Properties predicted by machine learning for materials that may not exist (not simulated directly)

We ran ML-DFT-HSE06 on SbS2F6 in P-1 and found that its predicted band gap E_g is 3.12 eV.
We ran ML-DFT-r2SCAN on largely disordered Re3Y deposited on a-Al2O3, interfacial oxygen 4.5 nm⁻² (remark: a learned potential made the glass) and found that its work of adhesion W_ad for rigid separation is 3.17 J/m^2.
We ran ML-r2SCAN+rVV10 on LiLaCeAgSe4 in P4122 and found that its shear modulus μ is 18.8 GPa.
When a (10-14) slab of rhombohedral Th2HN in R-3m is calculated with ML-DFT-r2SCAN, the E_vac − E_F is 2.56 eV.
When Al5VAu3Se10 in C2/c is calculated with ML-DFT-HSE06, the predicted band gap E_g is 1.58 eV.
We ran ML-DFT-r2SCAN on a (110) slab of orthorhombic CaIn2Ga4 in Cmcm and found that its E_vac − E_F is 3.89 eV.
When a substitutional Dy impurity at the Sn site in Ca2TiSnSi2O10 in #2 (in the growth that favours it most) is calculated with ML-r2SCAN with HSE06 band edges (remark: further charges may be stable), the energy of defect formation with the Fermi level at the gap centre is 1.10 eV.
When tetragonal Ag5CuZn3 in I4mm is calculated with ML-DFT-PBEsol, the room-temperature resistivity is 5.1 uOhm cm.
When a (110) slab of cubic La5Rh3Ga2 in I2_13 is calculated with ML-DFT-r2SCAN, the E_vac − E_F is 2.81 eV.
We ran ML-DFT-r2SCAN on a (100) slab of monoclinic BaFe4O7 in C2/c and found that its γ_surf is 0.90 J/m^2.
When AlZr deposited on a-SiO2 is calculated with ML-DFT-r2SCAN (remark: a learned potential made the glass), the work of adhesion W_ad for rigid separation is 1.51 J/m^2.
We ran ML-DFT-r2SCAN on monoclinic Na7In2IO10 in C2/m and found that its hole eff. mass is 9.0 m0.